Estimated by a model fitted to DFT

According to surrogate HSE06 hybrid DFT, Sc on Si's site next to interstitial Fe in HfSiO4 in I41/amd has an E<sub>bind</sub> for Sc<sub>Si</sub>[−1] + Fe<sub>i</sub>[−2] ⇌ (Sc<sub>Si</sub>-Fe<sub>i</sub>)[−3] (energy released on pairing) of -0.27 eV.
At the ML-HSE06 hybrid DFT level, a Si–Cl defect pair (Si<sub>C</sub>–Cl<sub>C</sub>) in C in Fd-3m, cubic (remark: shallow levels aren't counted) shows a (+1/0) charge transition level above the VBM of 3.5 eV.
According to ML-HSE06 hybrid DFT, a N–Ga defect pair (N<sub>O</sub>–Ga<sub>Al</sub>) in sapphire (Al<sub>2</sub>O<sub>3</sub>) has an E<sub>bind</sub> for Ga<sub>Al</sub>[0] + N<sub>O</sub>[0] ⇌ (Ga<sub>Al</sub>-N<sub>O</sub>)[0] (energy released on pairing) of 0.15 eV.
At the ML-HSE06 hybrid DFT level, a Sc–Fe defect pair (Sc<sub>Hf</sub>–Fe<sub>Hf</sub>) in o-HfO<sub>2</sub> in Pca2<sub>1</sub>, orthorhombic (remark: shallow levels aren't counted) shows a (+2/+1) charge transition level above the VBM of 0.37 eV.
According to surrogate HSE06 hybrid DFT, O on Mg's site next to Ti on Mg's site in MgO in Fm-3m (remark: shallow levels aren't counted) has a (+3/+2) charge transition level above the VBM of 1.8 eV.
According to ML-predicted HSE06 hybrid DFT, a vacancy–In defect pair (V<sub>C</sub>–In<sub>C</sub>) in 4H-SiC (remark: shallow levels aren't counted) has a (−1/−2) charge transition level above the VBM of 3.05 eV.
According to estimated HSE06 hybrid DFT, an As–As defect pair (As<sub>Si</sub>–As<sub>O</sub>) in alpha-quartz SiO<sub>2</sub> in P3<sub>2</sub>21, trigonal has an E<sub>bind</sub> for As<sub>O</sub>[−1] + As<sub>Si</sub>[+1] ⇌ (As<sub>O</sub>-As<sub>Si</sub>)[0] (energy released on pairing) of 3.36 eV.
At the ML-HSE06 hybrid DFT level, a Nb–Fe defect pair (Nb<sub>Ga</sub>–Fe<sub>Ga</sub>) in β-Ga<sub>2</sub>O<sub>3</sub> shows an E<sub>bind</sub> for Fe<sub>Ga</sub>[0] + Nb<sub>Ga</sub>[0] ⇌ (Fe<sub>Ga</sub>-Nb<sub>Ga</sub>)[0] (energy released on pairing) of 0.37 eV.